Estimated by a model fitted to DFT

## zinc-blende boron arsenide, diffusion of boron-site zirconium via boron vacancies, net charge 0
ML-predicted r2SCAN meta-GGA results
migration barrier: 3.88 eV

## alpha-quartz SiO2 in P3221, P on Si's site next to Te on O's site
estimated HSE06 hybrid DFT results
remark: shallow levels aren't counted
(+/2+) double donor level above the valence band: 0.46 eV

## anatase TiO2 in I41/amd, Sb on Ti's site next to interstitial Be
ML-HSE06 hybrid DFT results
pairing energy (Sb_{Ti}⁺ + Be_{i}²⁺ + 2 e⁻ → (Sb_{Ti}–Be_{i})⁺, isolated defects minus complex): -0.15 eV

## cuprous oxide (Cu2O) in Pn-3m, #224, sodium at the copper position neighboring a nickel interstitial
ML-predicted HSE06 hybrid DFT results
remark: shallow levels aren't counted
(0/+) donor level above the valence band: 0.91 eV

## diamond (carbon), substitutional arsenic dopant neighboring a potassium interstitial
estimated HSE06 hybrid DFT results
remark: shallow levels aren't counted
(-/0) acceptor level above the valence band: 5.08 eV

## alpha-germanium, substitutional arsenic dopant neighboring a substitutional zinc dopant
surrogate HSE06 hybrid DFT results
pairing energy (As_{Ge}⁺ + Zn_{Ge}²⁻ → (As_{Ge}–Zn_{Ge})⁻, isolated defects minus complex): 0.87 eV

## HZO (HfZrO4) in Pc, #7, lutetium at the zirconium position neighboring magnesium at the hafnium position, alloy in an ordered configuration
surrogate HSE06 hybrid DFT results
pairing energy (Lu_{Zr}⁻ + Mg_{Hf}⁺ → (Lu_{Zr}–Mg_{Hf})⁰, isolated defects minus complex): 0.92 eV

## wurtzite aluminum nitride in P63mc, #186, cadmium at the aluminum position neighboring hafnium at the aluminum position
estimated HSE06 hybrid DFT results
pairing energy (Cd_{Al}⁻ + Hf_{Al}⁰ → (Cd_{Al}–Hf_{Al})⁻, isolated defects minus complex): 0.23 eV

## zinc-blende indium phosphide in F-43m, #216, copper at the indium position neighboring sodium at the indium position
ML-estimated HSE06 hybrid DFT results
pairing energy (Fermi level in the middle of the gap, isolated defects minus complex): -0.19 eV

## hexagonal boron nitride, cobalt interstitial neighboring a fluorine interstitial
ML-estimated HSE06 hybrid DFT results
remark: shallow levels aren't counted
(-/0) acceptor level above the valence band: 5.51 eV

## α-alumina in R-3c, #167, boron at the aluminum position neighboring a carbon interstitial
ML-predicted HSE06 hybrid DFT results
remark: shallow levels aren't counted
(4-/3-) transition level above the valence band: 7.69 eV

## 4H-silicon carbide, platinum at the carbon position neighboring a beryllium interstitial
ML-estimated HSE06 hybrid DFT results
pairing energy (Pt_{C}⁰ + Be_{i}⁺ → (Pt_{C}–Be_{i})⁺, isolated defects minus complex): 2.07 eV

## 2H-tungsten diselenide, chromium interstitial neighboring a lithium interstitial
ML-HSE06 hybrid DFT results
pairing energy (Cr_{i}⁻ + Li_{i}⁺ → (Cr_{i}–Li_{i})⁰, isolated defects minus complex): 0.54 eV

## beta-gallium oxide, lanthanum at the gallium position neighboring a vacancy on the gallium sublattice
estimated HSE06 hybrid DFT results
pairing energy (La_{Ga}⁰ + V_{Ga}³⁻ → (La_{Ga}–V_{Ga})³⁻, isolated defects minus complex): 0.66 eV

## zinc-blende ZnTe, diffusion of zinc-site silicon via zinc vacancies, net charge 0
estimated r2SCAN meta-GGA results
migration barrier: 1.85 eV

## monoclinic ZrO2 in P21/c, Cd on Zr's site next to K on Zr's site
ML-HSE06 hybrid DFT results
remark: shallow levels aren't counted
(3-/-) transition level below the conduction band: 3.69 eV

## IGZO (InGaZnO4) in P2/m, #10, calcium at the indium position neighboring manganese at the gallium position, alloy in an ordered configuration
ML-HSE06 hybrid DFT results
pairing energy (Ca_{In}⁰ + Mn_{Ga}⁺ → (Ca_{In}–Mn_{Ga})⁺, isolated defects minus complex): 0.69 eV

## cubic yttrium oxide, nitrogen at the oxygen position neighboring a beryllium interstitial
surrogate HSE06 hybrid DFT results
remark: shallow levels aren't counted
(4+/5+) transition level above the valence band: 0.88 eV

## zinc-blende gallium phosphide, migration of the tungsten interstitial, net charge +6
estimated r2SCAN meta-GGA results
migration barrier: 2.55 eV

## wurtzite gallium nitride, fluorine at the nitrogen position neighboring hafnium at the gallium position
ML-predicted HSE06 hybrid DFT results
pairing energy (neutral defects, isolated defects minus complex): 0.52 eV

## wurtzite beryllium oxide, migration of the phosphorus interstitial, singly negative
surrogate r2SCAN meta-GGA results
migration barrier: 1.51 eV

## zinc-blende gallium arsenide in F-43m, #216, silicon at the arsenic position neighboring tellurium at the arsenic position
estimated HSE06 hybrid DFT results
pairing energy (Si_{As}⁻ + Te_{As}⁺ → (Si_{As}–Te_{As})⁰, isolated defects minus complex): 0.28 eV

## α-tin monoxide in P4/nmm, #129, chlorine at the oxygen position neighboring copper at the tin position
ML-predicted HSE06 hybrid DFT results
pairing energy (Fermi level at the valence band maximum, isolated defects minus complex): 0.49 eV

## beta-silicon nitride, titanium at the silicon position neighboring a sodium interstitial
ML-HSE06 hybrid DFT results
pairing energy (Ti_{Si}⁻ + Na_{i}⁻ → (Ti_{Si}–Na_{i})²⁻, isolated defects minus complex): 0.58 eV

## AlAs in F-43m, W migration by the vacancy mechanism, zinc-blende, on Al's site, paired with a vacancy of Al, charge 0
ML-estimated HSE06 hybrid DFT results
migration barrier: 2.29 eV

## sphalerite-type cadmium telluride, gallium at the cadmium position neighboring a manganese interstitial
ML-HSE06 hybrid DFT results
pairing energy (Ga_{Cd}⁺ + Mn_{i}⁺ → (Ga_{Cd}–Mn_{i})²⁺, isolated defects minus complex): -0.17 eV

## monoclinic hafnium oxide in P21/c, #14, carbon at the hafnium position neighboring silicon at the hafnium position
estimated HSE06 hybrid DFT results
pairing energy (C_{Hf}⁴⁻ + Si_{Hf}⁻ → (C_{Hf}–Si_{Hf})⁵⁻, isolated defects minus complex): 0.6 eV

## B4 zinc oxide, nitrogen at the oxygen position neighboring a chromium interstitial
ML-estimated HSE06 hybrid DFT results
remark: shallow levels aren't counted
(0/+) donor level below the conduction band: 0.25 eV

## hexagonal lanthanum oxide, iron at the lanthanum position neighboring silicon at the lanthanum position
estimated HSE06 hybrid DFT results
remark: shallow levels aren't counted
(4-/2-) transition level above the valence band: 4.85 eV

## CuAu-type InGaAs2, magnesium at the indium position neighboring yttrium at the gallium position, alloy in an ordered configuration
ML-estimated HSE06 hybrid DFT results
pairing energy (Mg_{In}⁻ + Y_{Ga}⁰ → (Mg_{In}–Y_{Ga})⁻, isolated defects minus complex): 0.01 eV

## zircon-type ZrSiO4, migration of the germanium interstitial, doubly positive
ML-estimated HSE06 hybrid DFT results
migration barrier: 0.73 eV

## bixbyite indium oxide in Ia-3, #206, tellurium at the oxygen position neighboring a vacancy on the oxygen sublattice
surrogate HSE06 hybrid DFT results
pairing energy (neutral defects, isolated defects minus complex): 0.8 eV